PtOF2 [C2221] was studied in ML-r²SCAN+rVV10, where its Debye temperature ΘD based on the mean phonon frequency ⟨ω⟩ equals 688 K.